ML estimates for real and hypothetical materials (not simulated directly)

Compound & Theory & Remark & Result \\
\hline
silicon scandium oxynitride glass (Sc/(Si+Sc) = 0.41, N/(N+O) = 0.27) & ML-HSE06 & a learned potential made the glass & predicted E$_{g}$ (with band tails) 4.3 eV \\
Si$_{0.51}$Y$_{0.49}$O$_{1.755}$ glass & ML-r2SCAN & a learned potential made the glass & predicted E$_{g}$ (with band tails) 4.6 eV \\
Al$_{0.72}$Ta$_{0.17}$Si$_{0.11}$O$_{1.725}$ glass & ML-r2SCAN & a learned potential made the glass & predicted E$_{g}$ (with band tails) 4.0 eV \\
amorphous Sb13Si49Te38 & ML-HSE06 & a learned potential made the glass & predicted E$_{gap}$ (excl. tail states) 1.5 eV \\
Si$_{0.76}$Ta$_{0.19}$La$_{0.05}$O$_{2.07}$ glass & ML-r2SCAN & a learned potential made the glass & predicted E$_{g}$ (with band tails) 4.2 eV \\
gallium aluminum yttrium oxynitride glass (Al/(Ga+Al+Y) = 0.47, Y/(Ga+Al+Y) = 0.04, N/(N+O) = 0.07) & ML-r2SCAN & a learned potential made the glass & predicted E$_{g}$ (with band tails) 3.2 eV \\
silicon scandium yttrium oxynitride glass (Sc/(Si+Sc+Y) = 0.34, Y/(Si+Sc+Y) = 0.1, N/(N+O) = 0.09) & ML-HSE06 & a learned potential made the glass & predicted E$_{g}$ (with band tails) 4.9 eV \\
yttrium silicon tantalum oxynitride glass (Si/(Y+Si+Ta) = 0.34, Ta/(Y+Si+Ta) = 0.05, N/(N+O) = 0.12) & ML-r2SCAN & a learned potential made the glass & predicted E$_{g}$ (with band tails) 3.7 eV \\
Ge$_{0.92}$Al$_{0.08}$O$_{1.96}$ glass & ML-r2SCAN & a learned potential made the glass & predicted E$_{g}$ (with band tails) 3.8 eV \\
Ge$_{0.27}$Te$_{0.1}$Se$_{0.63}$ glass & ML-r2SCAN+D3 & a learned potential made the glass & predicted E$_{gap}$ (excl. tail states) 1.6 eV \\
Ge$_{0.28}$As$_{0.24}$Se$_{0.15}$S$_{0.33}$ glass & ML-r2SCAN+D3 & a learned potential made the glass & predicted E$_{gap}$ (excl. tail states) 1.7 eV \\
aluminum silicon oxynitride glass (Si/(Al+Si) = 0.39, N/(N+O) = 0.39) & ML-r2SCAN & a learned potential made the glass & predicted E$_{g}$ (with band tails) 3.3 eV \\
silicon lanthanum oxynitride glass (La/(Si+La) = 0.07, N/(N+O) = 0.18) & ML-r2SCAN & a learned potential made the glass & predicted E$_{g}$ (with band tails) 3.6 eV \\
amorphous Ge22Te59S19 & ML-r2SCAN+D3 & a learned potential made the glass & predicted E$_{gap}$ (excl. tail states) 1.1 eV \\
Y$_{0.54}$Ti$_{0.23}$Si$_{0.23}$O$_{1.73}$ glass & ML-HSE06 & a learned potential made the glass & predicted E$_{g}$ (with band tails) 4.7 eV \\
amorphous Al76Sb17Ta7 oxynitride with 37% N & ML-r2SCAN & a learned potential made the glass & predicted E$_{g}$ (with band tails) 2.5 eV \\
Sr$_{0.62}$Si$_{0.23}$Al$_{0.15}$O$_{1.305}$ glass & ML-HSE06 & a learned potential made the glass & predicted E$_{g}$ (with band tails) 4.7 eV \\
amorphous Si14Ga5Se71Te10 & ML-HSE06 & a learned potential made the glass & predicted E$_{gap}$ (excl. tail states) 2.0 eV \\
amorphous Si56Ta44 oxide & ML-HSE06 & a learned potential made the glass & predicted E$_{g}$ (with band tails) 5.1 eV \\
Ga$_{0.05}$As$_{0.09}$Se$_{0.08}$S$_{0.78}$ glass & ML-HSE06 & a learned potential made the glass & predicted E$_{gap}$ (excl. tail states) 2.6 eV \\
amorphous Si10Te80Se10 & ML-HSE06 & a learned potential made the glass & predicted E$_{gap}$ (excl. tail states) 1.3 eV \\
As$_{0.33}$Sb$_{0.08}$Te$_{0.35}$S$_{0.24}$ glass & ML-r2SCAN+D3 & a learned potential made the glass & predicted E$_{gap}$ (excl. tail states) 1.2 eV \\
amorphous S70La26Ti4 oxide & ML-HSE06 & a learned potential made the glass & predicted E$_{g}$ (with band tails) 5.0 eV \\
Ge$_{0.36}$Sb$_{0.04}$Te$_{0.12}$Se$_{0.48}$ glass & ML-r2SCAN+D3 & a learned potential made the glass & predicted E$_{gap}$ (excl. tail states) 1.4 eV \\